Estimates, from a fitted model

Table. ML-estimated band gap [eV].
NaLiCdS1.25Se0.75 2.42
CsCeSiS4 2.96
Cs3Ta3(BO6)2 4.10
Cs2Hg3Te2ZrBr8 2.44
Tm1.8Yb0.2S3 2.35
BaNb2As2O11 3.37
Cd0.98Zn0.02Te 1.51
ScCuSCl2 2.34
LiHgP 0.63
K6Y2V4H2O17 3.60
Cs2Ga2Bi2Mo6O25 2.97
K3LiGe3Se8 2.23
BiK5LiNbS7 2.09
LiMg3Pb2O6 3.27
ZnIn2S3.51Se0.49 2.50
Cd6Te2S 0.74
Ba2Si3Ag4S10 2.76
Li2SbPbS4 1.62
Cs2ZnS2 4.03
Cu2Sn0.14Si0.86S3 2.06
RbSc0.9Fe0.1Se2O6 3.31
Fm-3m LiBiSe2 0.23
Li2Se0.94Te0.06 3.58
TiPbMoO6 3.06